Properties predicted by machine learning for possibly hypothetical materials

When SnS (100) (Pnma) grown on SrSn (001) (Cmcm), lattice match 3 is calculated with ML-r2SCAN+rVV10 (remark: this method failed a lab check), the work of separation per unit area is 0.6 J m⁻².

When Ag2SiS3 (001) (P2_1/c) grown on C (111) (Fd-3m) is calculated with ML-r2SCAN+rVV10 (remark: this method failed a lab check), the work of separation per unit area is 1.7 J m⁻².

When Pnnm Zr2Se(010) on P42/mnm IrO2(110) is calculated with ML-r2SCAN+rVV10 (remark: this method failed a lab check), the work of separation per unit area is 5.2 J m⁻².

We ran ML-r2SCAN+rVV10 on BiVO4 (11-1) (C2/c) grown on Mo3Ga (100) (Pm-3n) (remark: this method failed a lab check) and found that its work of separation per unit area is 2.2 J m⁻².